Surrogate-model predictions

germanium, first-neighbour pair formed by the Li interstitial and the F_i defect | estimated HSE06 | binding energy for F_i(-1) + Li_i(+1) → F_i–Li_i(0): 0.55 eV
2H-WS2, complex of Al on the W sublattice and In on the W sublattice at nearest-neighbour separation | ML-HSE06 | binding energy (attraction positive) for Al_W(-1) + In_W(-1) + h⁺ → Al_W–In_W(-1): -0.04 eV
CuAu-type InGaAs2, Sc_Ga-V_In complex, an ordered alloy | ML-predicted HSE06 | complex binding energy, Sc_Ga(0) + v_In(0) → Sc_Ga–v_In(0): 0.27 eV
alpha-SnO (P4/nmm), K occupying one Sn site immediately neighbouring Ba on the Sn sublattice | ML-estimated HSE06 | complex binding energy with E_F at the conduction band's bottom: 0.1 eV
zinc-blende GaAs, extra, interstitial O atom beside Ba on the Ga site | ML-estimated HSE06 | binding energy in the neutral charge state: 0.45 eV
4H-SiC (P63mc), complex of gallium on the silicon site and tin replacing a carbon atom | ML-predicted HSE06 | binding energy at E_F = mid-gap: -0.14 eV
monoclinic ZrO2 (P21/c), complex of P substituting for O and the Y-on-Zr substitution at nearest-neighbour separation | ML-predicted HSE06 | equilibrium binding energy at the conduction band's bottom: -0.22 eV
zinc-blende ZnSe (F-43m), nearest-neighbour pair of a single Na atom replacing Zn and the Si-on-Zn substitution | ML-HSE06 | binding energy at E_F = the valence band's top: 0.88 eV
β-Ga2O3, nearest-neighbour pair of a single K interstitial and the I_O substitutional defect | surrogate HSE06 | complex binding energy, I_O(+2) + K_i(+1) → I_O–K_i(+3): -0.6 eV
α-Al2O3 (R-3c), Zr occupying one Al site directly beside one F atom in an interstitial position | surrogate HSE06 | binding energy (positive if they attract) (between neutral defects): 5.47 eV
diamond cubic Si (Fd-3m), substitutional Ag on the Si site as a nearest neighbour of the N_Si substitutional defect | estimated HSE06 | binding energy (positive if they attract) (Fermi level at mid-gap): 1.88 eV
bixbyite In2O3, substitutional Ca on the In site as a nearest neighbour of a single Zr atom replacing In | ML-predicted HSE06 | binding energy with the Fermi level at the conduction band's bottom: 0.54 eV
anatase TiO2, first-neighbour pair formed by a single Cl interstitial and Cu on the Ti sublattice | ML-estimated HSE06 | charge-conserving binding energy for Cu_Ti(-3) + Cl_i(-1) → Cu_Ti–Cl_i(-4): 0.41 eV
polar orthorhombic HfO2, Fe interstitial directly beside an extra H atom between lattice sites | ML-predicted HSE06 | binding energy (attraction positive) for Fe_i(+1) + H_i(+1) → Fe_i–H_i(+2): -0.12 eV
fluorite CaF2, P on Ca's site next to interstitial H | ML-HSE06 | pair binding energy at total charge -2: 2.13 eV
C (Fd-3m), Lu occupying one C site adjacent to one Co atom in an interstitial position | ML-HSE06 | binding energy evaluated at mid-gap: 2.35 eV
wurtzite AlN, C_Al-V_N complex | ML-estimated HSE06 | binding energy associated with C_Al(-1) + v_N(+1) → C_Al–v_N(0): 3.28 eV
h-BN, complex of Li substituting for B and a F atom at an interstitial site | ML-estimated HSE06 | binding energy (positive if they attract) (Fermi level at mid-gap): 1.31 eV
wurtzite ZnO (P63mc), Li_i interstitial next to interstitial N | ML-predicted HSE06 | E_B (neutral): 1.88 eV
α-quartz SiO2, 1NN complex of the Li_Si substitutional defect with the H_i defect | estimated HSE06 | fixed-charge binding energy (q = -1): 3.96 eV
hexagonal La2O3, Ga on La's site next to Si on La's site | estimated HSE06 | binding energy, neutral complex from neutral partners: 0.44 eV
MgO, defect pair of an interstitial Fe atom and an interstitial vanadium atom | estimated HSE | binding energy (positive if they attract) (Fe_i(0) + vanadium_i(0) → Fe_i–vanadium_i(0)): 0.75 eV
rutile SnO2, I on O's site next to interstitial H | ML-estimated HSE06 | stabilization energy of the pair in I_O(+3) + H_i(+1) → I_O–H_i(+4): -0.82 eV
cubic Sc2O3 (Ia-3), substitutional Be on the Sc site and Ti substituting for Sc side by side | ML-HSE06 | charge-conserving binding energy for Be_Sc(-1) + Ti_Sc(-1) → Be_Sc–Ti_Sc(-2): 0.07 eV
zinc-blende ZnTe, Sc on Zn's site next to a vacancy of Zn | surrogate HSE06 | binding energy (attraction positive) for Sc_Zn(+1) + v_Zn(-2) → Sc_Zn–v_Zn(-1): 0.77 eV
wurtzite GaN, Be_Ga-Se_N complex | ML-HSE06 | binding energy (positive if they attract) (Fermi level at the valence band's top): 0.83 eV
β-Si3N4 (P63/m), single Al atom replacing Si in the first coordination shell of an interstitial Fe atom | ML-HSE06 | neutral complex dissociation energy: 3.42 eV
ZrSiO4 (I41/amd), interstitial Be beside P at an O site | surrogate HSE06 | binding energy (Fermi level at the valence band's top): -2.14 eV
rhombohedral LaAlO3, nearest-neighbour configuration of one Hf atom in place of a host Al atom and substitutional C on the O site | estimated HSE06 | binding energy of the +3 complex: -0.08 eV
zinc-blende SiGe, nearest-neighbour configuration of the K_i defect and S at a site normally held by Ge, an ordered alloy | ML-predicted HSE06 | fixed-charge binding energy for S_Ge(+2) + K_i(+1) → S_Ge–K_i(+3): -0.57 eV
α-quartz GeO2 (P3121), C_O substitution paired with a H atom at an interstitial site | ML-predicted HSE06 | association energy for C_O(-2) + H_i(+1) → C_O–H_i(-1): 3.74 eV